Machine-learning estimates, not calculations

{"compound": "SiC", "space_group": "F-43m", "system": "Mn migration by the interstitial mechanism, 3C, charge +3", "method": "ML-r2SCAN", "migration barrier [eV]": 3.22}